Within ML-r2SCAN+rVV10 shifted to the HSE06 gap, SnSeS2 in P-421m is found to have an ordinary refractive index at 589 nm of 3.33.
Within ML-r2SCAN+rVV10, KSrLuTl2Te4 in P21/m is found to have a vibrational free energy at 200 K of -32.5 meV/atom.
Ni2GaBiSn2 in P3m1 was studied in ML-r2SCAN, where its absorptive part ε2 of the complex permittivity for 633 nm light equals 24.9.
Within ML-r2SCAN, PaNb2GeSb3 in Cmmm is found to have a ρλ figure of merit along the worst transport axis of 54 ×10⁻¹⁶ Ω m².
Within ML-r2SCAN, SrAlB3O7 in Cmme is found to have a vibrational free energy at 200 K of 106.3 meV/atom.
Ba2LuCuO4 in P4/mmm was studied in ML-HSE06, where its predicted band gap with SOC equals 3.56 eV.
Cu4YAl in F-43m was studied in ML-r2SCAN, where its reflection dip wavelength λ_dip equals 450 nm.
HfMoF6 in R-3 was studied in ML-r2SCAN+U, where its magnon band width equals 2.20 meV.
La3Ga2V in P4/mmm was studied in ML-r2SCAN, where its plasmonic figure of merit −ε′/ε″ at 633 nm equals 0.13.
Within ML-r2SCAN+rVV10 shifted to the HSE06 gap, HgIn2Te4 in I-4 is found to have a 589 nm refractive index of 3.78.
La3IrIn3Ge2 in P-62m was studied in ML-r2SCAN, where its min. plasma freq. equals 2.24 eV.
Ba3ZnF8 in I4/mmm (at 300 K) was studied in ML-r2SCAN, where its percent of heat-carrying phonon scattering due to four-phonon processes equals 16.2.
the Nb4O5(100)/InAs(100) interface was studied in ML-r2SCAN+rVV10, where its interface dipole (ID) equals -0.47 eV.
Within ML-r2SCAN, CrSe5 in P2/m is found to have a cohesive energy of 2.96 eV/atom.
Within ML-r2SCAN, TiAuGa2Al in Imm2 is found to have a g(EF) of 0.346 per eV per atom.
LiAgO in I4/mmm was studied in ML-r2SCAN shifted to the HSE06 gap, where its predicted E_onset − Eg equals 0.797 eV.
Hf2Pd2AlSb in I-42d was studied in ML-r2SCAN, where its elastic modulus c66 equals 74.8 GPa.
Within ML-r2SCAN, BeZnSi2As4 in I-4 is found to have a Fröhlich α (electrons) of 0.113.
PbSn3O4 in P21/c was studied in ML-r2SCAN+rVV10, where its cohesive energy equals 4.54 eV/atom.
Ir2MnGa in P4/mmm was studied in ML-r2SCAN, where its mean sound velocity vm equals 2.87 km/s.
Within ML-r2SCAN, MnRhPdGe in F-43m is found to have a DOS at EF of 0.578 per eV per atom.
La2Pd4Ga3In in P-4m2 was studied in ML-r2SCAN, where its cohesive energy equals 4.35 eV/atom.
Within ML-r2SCAN, Cu2CdSiTe2S2 in Fmm2 is found to have a highest shear-mode piezoelectric charge coefficient of 7.4 pC/N.
Zn2CoAl in P4mm was studied in ML-r2SCAN, where its mean imaginary dielectric constant ε₂ due to interband transitions at wavelengths of 800 to 2500 nm equals 25.1.
Within ML-r2SCAN, TbCo9Cu4 in I4/mcm is found to have a mean imaginary dielectric constant ε₂ due to interband transitions at wavelengths of 800 to 2500 nm of 51.5.
Within ML-r2SCAN+rVV10 with HSE06 band edges, a TaO2(100)/Ba4As2O(001) stack (remark: this method failed a lab check) is found to have a p-type barrier height of 0.60 eV.
Mn2CuIrO8 in Cmmm was studied in ML-r2SCAN+U, where its magnetization equals 0.309 T.
Within ML-r2SCAN, MgGdMo4N7 in P63mc is found to have a cell volume per atom of 11.1 Å³ per atom.
Within ML-r2SCAN, Hf2Mg2CuSi2Ge in Amm2 is found to have an intensity reflection coefficient at 450 nm of 49.1 %.
Within ML-r2SCAN+rVV10, MgCr4Ge5Te10 in P-31m is found to have a DOS spin polarization at EF of 79 %.
Within ML-HSE06, HoHSe in P-6m2 is found to have an optical birefringence of 0.013.
YCu2Pt5 in Fmmm was studied in ML-r2SCAN, where its L* (CIELAB colour) equals 81.5.